Approximate values: calculated results with some random noise added.

Note on β-(AlxGa1−x)2O3 (x = 0.25)/β-Al0.75In0.5Ga0.75O3 grown on β-Ga2O3(−201): conduction-band edge of the second layer above that of the first layer with approximate dielectric-dependent hybrid with spin–orbit coupling is -0.2 eV.
The approximate HSE06 with spin–orbit coupling number for the conduction-band edge of the second layer above that of the first layer of InxGa1−xAs (x = 0.5)/In0.375Al0.125Ga0.5As grown on InP(001) is about 0.24 eV.
As for InxGa1−xAs (x = 0.1875)/Ge1−xSnx (x = 0.03125) grown on Ge(110) (remark: this method failed a lab check: barrier for electrons), the conduction-band edge of the second layer above that of the first layer with approximate HSE06 with spin–orbit coupling comes out at 0.1 eV.
The approximate dielectric-dependent hybrid with spin–orbit coupling prediction for the conduction-band edge of the second layer above that of the first layer of BaxSr1−xHfO3 (x = 0.5)/CaxPb1−xSnO3 (x = 0.5) grown on PrScO3(001) (remark: this method failed a lab check: barrier for electrons) is about -1.27 eV.
Note on β-(AlxGa1−x)2O3 (x = 0.75)/β-Al0.5In0.25Ga1.25O3 grown on β-Al0.5Ga1.5O3(010): conduction-band edge of the second layer above that of the first layer with approximate dielectric-dependent hybrid with spin–orbit coupling is about -1.46 eV.
In this work, the conduction-band edge of the second layer above that of the first layer for Ge0.9375Sn0.0625/In0.125Ga0.875As on Ge(110) (remark: this method failed a lab check: barrier for electrons) at the approximate HSE06 with spin–orbit coupling level is -0.08 eV.
For Hg0.25Mg0.75Se/CdS0.4375Te0.5625 on ZnTe(001), the conduction-band edge of the second layer above that of the first layer expected from approximate HSE06 with spin–orbit coupling is about -0.1 eV.
The approximate HSE06 with spin–orbit coupling number for the conduction-band edge of the second layer above that of the first layer of AlAs0.3125P0.6875/AlP on GaAs(001) is -0.25 eV.
In approximate HSE06 with spin–orbit coupling, the conduction-band edge of the second layer above that of the first layer associated with In0.4375Al0.5625As0.625P0.375/InxGa1−xP (x = 0.8125) grown on In0.8125Ga0.1875P(001) is -0.6 eV.
For reference, the approximate HSE06 with spin–orbit coupling conduction-band edge of the second layer above that of the first layer for InAs0.9375Sb0.0625/Al0.25Ga0.75Sb on GaSb(001) is 1.33 eV.
For Al0.3125Ga0.6875As0.75P0.25/InxAl1−xP (x = 0.25) grown on AlAs0.4375P0.5625(110), we find the approximate HSE06 with spin–orbit coupling conduction-band edge of the second layer above that of the first layer to be -0.4 eV.
Note on AlAs0.9375P0.0625/Ge on GaAs(110) (remark: this method failed a lab check: barrier for electrons): conduction-band edge of the second layer above that of the first layer with approximate HSE06 with spin–orbit coupling is -0.30 eV.
Density functional theory with approximate dielectric-dependent hybrid with spin–orbit coupling puts the conduction-band edge of the second layer above that of the first layer for β-Al1.25Ga0.75O3/β-Al0.25Ga1.75O3 on β-Al0.25Ga1.75O3(−201) at about -0.8 eV.
At the approximate HSE06 with spin–orbit coupling level, the conduction-band edge of the second layer above that of the first layer for AlxGa1−xAs (x = 0.75)/InxGa1−xP (x = 0.5625) grown on GaAs(110) is -0.41 eV.
In the case of InAs1−xPx (x = 0.625)/InAs1−xPx (x = 0.25) grown on InAs0.375P0.625(001), the conduction-band edge of the second layer above that of the first layer from approximate HSE06 with spin–orbit coupling is -0.20 eV.
Turning to NaTaO3/KxAg1−xNbO3 (x = 0.5) grown on K0.5Ag0.5NbO3(001) (remark: this method failed a lab check: barrier for electrons), the approximate dielectric-dependent hybrid with spin–orbit coupling conduction-band edge of the second layer above that of the first layer amounts to -0.91 eV.
